1. Bi1 O3 Sb1 (011) surface in P$\bar{1}$, #2: ML-r2SCAN surface energy per unit area 0.22 J m-2
2. Ga2 La12 Sc1 Sn6 Te3 (001) surface in Ibam, #72: ML-r2SCAN surface energy per unit area 0.66 J m-2
3. ordered HgSe$_{0.2}$S$_{0.8}$ (10$\bar{1}$1) surface in R3m, #160: ML-r2SCAN surface energy per unit area 0.23 J m-2
4. InGa4N5 in I-4, (120) surface: ML-r2SCAN surface energy per unit area 1.92 J m-2